Compound & Space group & Functional & Remark & Result \\
\hline
Zr₂Si/InAlAs₂(110) contact & - & ML-r²SCAN & - & interface energy 0.51 J/m² \\
ScB₂(0001) [P6/mmm]/InTaO₄(110) [P2/c] & - & ML-r2SCAN+rVV10 & this method failed a lab check & work of separation 3.29 J/m² \\
AgNbO3/SrSn0.5Ti0.5O3 on Ba0.5Sr0.5ZrO3(001) & - & an ML model of a dielectric-dependent hybrid + SOC & this method failed a lab check & hole barrier from the first layer into the second 0.92 eV \\
amorphous Si61B32Ti7 oxide & - & ML-r2SCAN+rVV10 & a learned potential made the glass & density 2.16 g/cm³ \\
Pm-3m TaIr3(100) on Cmce Ba5Sb4(100) & - & ML-r2SCAN+rVV10 & this method failed a lab check & work of separation 2.63 J/m² \\
Bi₃Li₈Cs₄ & P3̄m1 & ML-r2SCAN+rVV10 & - & shear modulus 5.4 GPa \\
InPd₇ & I4/mmm & ML-r²SCAN & - & shear modulus 46.5 GPa \\
P3121 IrGe4(10-10) on Fm-3m BaSe(100) & - & ML-r2SCAN+rVV10 with HSE06 band edges & this method failed a lab check & electron barrier 0.82 eV \\
Sc₃InN(111) [Pm3̄m]/GeO₂(100) [P4₂/mnm] & - & ML-r2SCAN+rVV10 & this method failed a lab check & work of separation 4.04 J/m² \\
Te₄₃Se₃₀Si₁₅Ga₁₂ glass & - & an ML model of a learned potential & - & density 4.47 g/cm³ \\
Cd(0001)/1L ZrS₂ & - & ML-r2SCAN+rVV10 with HSE06 band edges & this method failed a lab check & electron barrier 0.27 eV \\
HfFe₂Se₄ & I4₁/amd & ML-r2SCAN and r2SCAN+rVV10 & - & static dielectric constant 18.3 \\